Cr(O2)F4 (P-1); ML-HSE; estimated energy gap 1.51 eV
Li$_3$CuF$_6$ (No. 206); ML-HSE; estimated energy gap 4.02 eV